| compound | method | valence band discontinuity ΔE$_{v}$ (positive if higher in AlGaN$_{2}$) [eV] |
|---|---|---|
| AlGaN$_{2}$ (100) [wurtzite (11-20)]/Ge (110) interface | ML-r2SCAN+rVV10 with HSE06 band edges | -2.5 |